Surrogate-model predictions for materials that may not exist

formula & space group & theory & compression modulus [GPa] \\
\hline
Al15CrIr2Rh4 & C2/m & ML-r2SCAN+rVV10 & 151 \\